Crystal; Space group; Functional; Lowest plasmon [eV]
In9NaBi2; P4/mmm; ML-DFT-r2SCAN; 11
Lu3Sb4Pd2Au; P-1; ML-DFT-r2SCAN; 15
Ca5Nb3S8; R-3m; ML-DFT-r2SCAN; 12
Sr6SmMn9As2Au4; C2; ML-DFT-r2SCAN; 11
Mn2Co3Al; Cmmm; ML-DFT-r2SCAN; 18
Er2Mn6VRu3; P3m1; ML-DFT-r2SCAN; 12
Ca3Pt4Ga2; C2/m; ML-DFT-r2SCAN; 12
Ni6Mg5Ge; Immm; ML-DFT-r2SCAN; 15
MgNb2C6; P6/mmm; ML-DFT-r2SCAN; 13
Y2ZnIn; P4/mmm; ML-DFT-r2SCAN; 13
CaScPdGa2; C2/m; ML-DFT-r2SCAN; 13
La3Pd9Ge2; Immm; ML-DFT-r2SCAN; 11
AcRhGe3; Cmmm; ML-DFT-r2SCAN; 15
Ca2Ga2Mo3; C2/m; ML-DFT-r2SCAN; 14
Sr3Zn; P2; ML-DFT-r2SCAN; 7
MgIn2Sn3; Cmmm; ML-DFT-r2SCAN; 12
Sr4Sc4V4TeO; Pnma; ML-DFT-r2SCAN; 11
BaMgGaGe2; I-4m2; ML-DFT-r2SCAN; 12
VZn2In3O2; I4mm; ML-DFT-r2SCAN; 12
Ti2CuSi2; P4/mbm; ML-DFT-r2SCAN; 18
ScTlIn2; Cmcm; ML-DFT-r2SCAN; 12
Ca2Ga3HfGe4; P-4m2; ML-DFT-r2SCAN; 15
Ir3Ru3GeAs2; P-62m; ML-DFT-r2SCAN; 23
PrB6; Pm-3m; ML-DFT-r2SCAN; 2
La3Mg3RhPdCu; P-6; ML-DFT-r2SCAN; 11
ZnSb4S8; R-3m; ML-DFT-r2SCAN; 6
Ca2Si4P3; I-4m2; ML-DFT-r2SCAN; 16
Ba3SrSc2Cu6Ge4; R-3m; ML-DFT-r2SCAN; 11
Nb5B2Te; I4/mcm; ML-DFT-r2SCAN; 21
MgSi3AgGe3O4; P3m1; ML-DFT-r2SCAN; 8
Te3HfGe5; P6_3/mcm; ML-r²SCAN+rVV10; 17
Sc4Ir2PdAu; R-3m; ML-DFT-r2SCAN; 12